ML-r2SCAN predicts that Mn4SrBaO6 (space group P-6m2) has a shear modulus of 46.9 GPa. ML-r2SCAN predicts that BBiS2Te (space group I4mm) has a static permittivity of 45.9. ML-r2SCAN predicts that CdSeO4 (cadmium selenate) (space group P2) has a mean electron mass of 0.39 m_e. ML-r2SCAN gives the (100) face of FeMnYCaC4 (space group Pmm2) an adsorption energy of F by r2SCAN of -2.95 eV. ML-r2SCAN+rVV10 predicts that single-layer SnSe2/Ir(100) has a unrelaxed work of separation of 4.84 J/m². ML-r2SCAN+U+rVV10 predicts that InMnCl6 (space group C2) has a mean electron mass of 3.1 m_e. ML-r2SCAN gives TaIr5Ge4 (space group P4/m) a bulk modulus of 224 GPa. ML-r2SCAN+rVV10 with HSE06 band edges gives Cu(111) bonded to LaOBr(001) an electron barrier of 1.54 eV.